Machine-learning estimates, not calculations

Formula & Theory & Remark & Result \\
\hline
K(110) coating on CaTiO$_{3}$(001) & estimated r²SCAN+rVV10 & this method failed a lab check: a work of adhesion's change between two substrates & work of interfacial separation per unit area 0.65 J m-2 \\
PdTe$_{2}$(0001)/Zr$_{5}$Al$_{3}$C(0001) interface & estimated r²SCAN+rVV10 & - & interface separation energy 2.51 J m-2 \\
CuBSe$_{2}$(103)/Ta$_{2}$O$_{5}$(111) interface & estimated r²SCAN+rVV10 & - & interface separation energy 0.56 J m-2 \\
CaMg$_{2}$N$_{2}$(0001)/CaF$_{2}$(111) interface & estimated r²SCAN+rVV10 & - & interface separation energy 0.44 J m-2 \\
Hf(0001) coating on NaTaO$_{3}$(010) & estimated r²SCAN+rVV10 & this method failed a lab check: a work of adhesion's change between two substrates & work of interfacial separation per unit area 1.36 J m-2 \\
VP(10$\bar{1}$0)/Pt$_{2}$Ge(10$\bar{1}$0) interface & estimated r²SCAN+rVV10 & - & interface separation energy 2.66 J m-2 \\
I-43m Pd16S7(110) on Fm-3m YSb(100) & estimated r²SCAN+rVV10 & - & interface separation energy 2.01 J m-2 \\
NbFeSb(100)/WO$_{3}$(001) interface & estimated r²SCAN+rVV10 & - & interface separation energy 1.42 J m-2 \\
TaB$_{2}$(10$\bar{1}$1)/Tm(0001) interface & estimated r²SCAN+rVV10 & - & interface separation energy 3.57 J m-2 \\
α-W(110)/OsP$_{2}$(010) interface & estimated r²SCAN+rVV10 & this method failed a lab check: work of separation & interface separation energy 4.52 J m-2 \\
RuO$_{2}$(101)/ThIr$_{5}$(0001) interface & estimated r²SCAN+rVV10 & - & interface separation energy 3.51 J m-2 \\
R-3m RbTbSe2(0001) on R3m Sb2TeSe2(0001) & estimated r²SCAN+rVV10 & - & interface separation energy 0.31 J m-2 \\
Y$_{2}$C$_{3}$(110)/W$_{5}$Si$_{3}$(110) interface & estimated r²SCAN+rVV10 & - & interface separation energy 2.78 J m-2 \\
ScS(100)/ThOTe(001) interface & estimated r²SCAN+rVV10 & this method failed a lab check: work of separation & interface separation energy 0.48 J m-2 \\
Cs$_{2}$O(0001)/GaSb(111)A interface & estimated r²SCAN+rVV10 & - & interface separation energy 0.37 J m-2 \\
AlP(110)/KCl(110) interface & estimated r²SCAN+rVV10 & - & interface separation energy 0.36 J m-2 \\